Surrogate-model predictions

Calculations on MoGe₂(001) on an YGe₃(001) substrate with ML-predicted r2SCAN+rVV10 yield a work of separation of 2.37 J/m². With ML-predicted r2SCAN+rVV10, we obtain for BaMgF₄(010) on a Sr₃SiO(001) substrate a work of separation of 0.65 J/m². Calculations on TaN(112̄0) (P6̄2m) on a Pt(100) substrate with ML-predicted r2SCAN+rVV10 yield a work of separation of 2.64 J/m². Calculations on PdGa(110) on a NiGe(101) substrate with ML-predicted r2SCAN+rVV10 yield a work of separation of 2.64 J/m². Calculations on I4/mmm Bi2O2Se(112) on Fm-3m CaF2(111) with ML-predicted r2SCAN+rVV10 yield a work of separation of 0.37 J/m². With ML-predicted r2SCAN+rVV10, we obtain for P63/mmc Tb(0001) on I4/mmm Ca4As2O(001) (remark: this method failed a lab check: work of separation) a work of separation of 1.22 J/m². With ML-predicted r2SCAN+rVV10, we obtain for P-421c Pd4Se(100) on R-3m Al4C3(0001) (remark: this method failed a lab check: work of separation) a work of separation of 2.3 J/m². With ML-predicted r2SCAN+rVV10, we obtain for Ba₂Nb₅O₉(001) on a Fe(110) substrate a work of separation of 2.06 J/m². Calculations on Na(100) on an AlSb(110) substrate with ML-predicted r2SCAN+rVV10 (remark: this method failed a lab check: work of separation) yield a work of separation of 0.8 J/m². Calculations on Si(111) on a Ca₂PI(0001) substrate with ML-predicted r2SCAN+rVV10 yield a work of separation of 0.7 J/m². With ML-predicted r2SCAN+rVV10, we obtain for Pt₅Se₄(001) on a WC(101̄0) substrate a work of separation of 1.68 J/m². Calculations on Ta₂AlC(0001) on a ScN(100) substrate with ML-predicted r2SCAN+rVV10 (remark: this method failed a lab check: work of separation) yield a work of separation of 2.3 J/m². Calculations on Zr₉S₂(101) on an AlN(112̄0) substrate with ML-predicted r2SCAN+rVV10 (remark: this method failed a lab check: work of separation) yield a work of separation of 2.4 J/m². With ML-predicted r2SCAN+rVV10, we obtain for CdO(100) on a BaMg₂Bi₂(101̄1) substrate a work of separation of 0.92 J/m². With ML-predicted r2SCAN+rVV10, we obtain for Pd₂Si(101̄0) on a TbHg(110) substrate a work of separation of 2.82 J/m². With ML-predicted r2SCAN+rVV10, we obtain for GdGaO₃(100) on a rhombohedral GeTe(112̄0) substrate a work of separation of 0.52 J/m².